# Surrogate-model predictions for real and hypothetical materials (not first-principles results)

With ML-HSE06+SOC, we obtain for an InGaAs (In fraction 0.875)/ZnSTe (Te fraction 0.6875) heterostructure on ZnTe(110) (remark: this method failed a lab check) a VBO (first layer − the second layer) of 0.23 eV.
Calculations on PuAg₂Cs₂Se₄ [C2/m, monoclinic] with ML-r2SCAN+rVV10 yield a hole effective mass mh* of 1.27 m₀.
With ML-r2SCAN meta-GGA, we obtain for In(TeO3)Cl [P21/c] a predicted energy band gap of 3.83 eV.
Calculations on Bi₂InRb₃ [Ibam, orthorhombic] with ML-r2SCAN meta-GGA yield a ΔEf of -0.49 eV/atom.
Calculations on amorphous Ti61Si20Er19 oxide with ML-r2SCAN meta-GGA (remark: a learned potential made the glass) yield a predicted Eg including tail states of 3.05 eV.
Calculations on amorphous SiAlOxNy (Si:Al = 63:37, O:N = 72:28) with ML-HSE06 hybrid DFT (remark: a learned potential made the glass) yield a predicted Eg including tail states of 4.67 eV.
Calculations on CrAgO₄ [P-1, triclinic] with ML-r2SCAN meta-GGA yield a shear modulus G of 16.7 GPa.
Calculations on 1L GaTe on a NbN(100) electrode with ML-r2SCAN+rVV10 with HSE06 band edges (remark: this method failed a lab check) yield a φBn of 0.28 eV.
Calculations on Al₄GeSb₂Te(112) surface [I-42m, tetragonal] with ML-RPBE yield an Ead of H using RPBE of 0.06 eV.
Calculations on Ni2FeSbO6 [R3] (at 300 K) with ML-r2SCAN meta-GGA yield a kL (no isotope scattering) of 13.8 W/m·K.
Calculations on RhU₂YO₉ [Pnma, orthorhombic] with ML-r2SCAN meta-GGA (remark: without LO-TO splitting) yield a maximum zone-center phonon frequency (no LO-TO splitting) of 788 cm⁻¹.
Calculations on a neutral nitrogen vacancy in ErMo₂N [P6₃/mmc, hexagonal] (nitrogen-rich environment) with ML-r2SCAN meta-GGA yield an energy of formation of 3.35 eV.
With ML-r2SCAN with hybrid band edges, we obtain for a-Lu₀.₇Al₀.₃O₁.₅ on GaN (remark: a learned potential made the glass; this method failed a lab check) a ΔEc (insulator relative to the semiconductor) of 1.67 eV.
With ML-r2SCAN meta-GGA, we obtain for a dilute Se solute in Hf [P63/mmc] an impurity solution energy relative to its pure element of -0.31 eV.
Calculations on Na5MnZr2F15 [Cmcm] with ML-r2SCAN+U and HSE06 yield an ε∞ of 2.06.
With ML-HSE06 hybrid DFT, we obtain for AlFeMoTa [F-43m, cubic] a predicted energy band gap of 0.00 eV.
Calculations on a phosphorus substitutional on sulfur in VS₃ [P-1, triclinic] with ML-r2SCAN+rVV10 with HSE06 band edges (remark: further charges may be stable) yield a (0/-) defect level above the top of the valence band of 0.92 eV.
Calculations on VTiO₂(10-17) surface [R-3m, rhombohedral] with an ML model of the study of adsorption in HSE06+D4 (starting from r2SCAN's structures) yield a ΔE_H* (HSE06+D4) of -0.69 eV.
Calculations on TlCs₃Sb₂ [Ibam, orthorhombic] with ML-r2SCAN+rVV10 yield a me* of 0.65 m₀.
With ML-r2SCAN+rVV10, we obtain for MgCaSrAs₂ [Cmc2₁, orthorhombic] (calculated at 300 K) a kL (no isotope scattering) of 2.93 W/m·K.
Calculations on CdCa₂SbO₆ [Fm-3m, cubic] with ML-r2SCAN meta-GGA yield a free-carrier plasma frequency of 1.83 eV.
Calculations on a neutral oxygen vacancy in CaCu₂O₃ [Pmmn, orthorhombic] (oxygen-rich environment) with ML-r2SCAN meta-GGA yield an energy of formation of 2.59 eV.
With ML-r2SCAN meta-GGA, we obtain for Ni₄PdCu₃ [R-3m, rhombohedral] a ΔEf of 0.05 eV/atom.
Calculations on a selenium substitutional on antimony in half-Heusler PtDySb with ML-r2SCAN with HSE06 band edges (remark: further charges may be stable; 4f levels left out) yield a (+/0) defect level above the top of the valence band of 0.74 eV.